Rough figures, taken from calculations and perturbed at random

compound, symmetry, case, theory, remark, result
germanium, -, nearest-neighbor pair of an O_i interstitial and Si at a Ge site, approximate HSE06, -, pair binding energy (Si_Ge(0) + O_i(0) → Si_Ge–O_i(0)) 0.92 eV
anatase TiO2, -, "Ar atom at an interstitial site, q = 0", approximate r2SCAN, -, activation energy for migration (in all three dimensions) 0.53 eV
monoclinic ZrO2, -, N replacing an O atom paired with Ti on the Zr site, approximate HSE06, N_O–Ti_Zr(+5) may not be converged, transition level above valence band (+5/+4) 0.78 eV
4H-SiC, -, B_Si-Be_Si complex, approximate HSE06, -, pair binding energy for a Fermi level at mid-gap -0.69 eV
m-HfO2, -, Nb on Hf's site next to interstitial F, approximate HSE06, Nb_Hf–F_i can rearrange into a lower defect, transition level below conduction band (-1/-2) 1.11 eV
h-BN, -, N at a B site beside a B atom occupying a N site, approximate HSE06, -, 0/-2 transition level relative to the CBM (downward) 2.3 eV
GaP, F-43m, "Be atom at an interstitial site with charge +2, zinc-blende", approximate HSE06, -, energy barrier for diffusion (excluding formation) (in all three dimensions) 0.67 eV
diamond, -, 1NN complex of substitutional Mg on the C site with Al substituting for C, approximate HSE06, -, association energy for Al_C(-1) + Mg_C(0) → Al_C–Mg_C(-1) 3.62 eV
2H-MoS2, P63/mmc, P on S's site next to W on Mo's site, approximate HSE06, -, binding energy evaluated at the conduction band's bottom -0.11 eV
"crystalline InGaZnO4, with Ga and Zn ordered in rows", -, In vacancy, approximate HSE06, the host may rearrange around v_In(0), ε(0/-2) referenced to the valence band edge 2.09 eV
α-quartz SiO2, -, Hf replacing a Si atom next to N substituting for O, approximate HSE06, -, binding energy for Hf_Si(0) + N_O(+1) → Hf_Si–N_O(+1) 0.57 eV
wurtzite GaN, P63mc, nearest-neighbor pair of interstitial H and a Mn_Ga substitution, approximate HSE06, -, binding energy with pair and constituents neutral 2.5 eV
rhombohedral LaAlO3, -, vacancy of O next to a vacancy of O, approximate HSE06, -, binding energy (Fermi level at the conduction band's bottom) 0.12 eV
orthorhombic Si2N2O, -, aluminum at a silicon site paired with carbon on the nitrogen site, approximate HSE06, -, transition level above valence band (-1/-2) 3.72 eV
zinc-blende ZnS, -, Al atom at an interstitial site [+3], approximate HSE06, "In r2SCAN a form with the displaced host atom further from the guest, or the host further rearranged, lies up to 0.3 eV below the lowest compact form", migration barrier (in all three dimensions) 2.17 eV
α-Al2O3, -, first-neighbour pair formed by F on the O sublattice and a single O vacancy, approximate HSE06, -, (+1/0) level measured from the valence band maximum 6.69 eV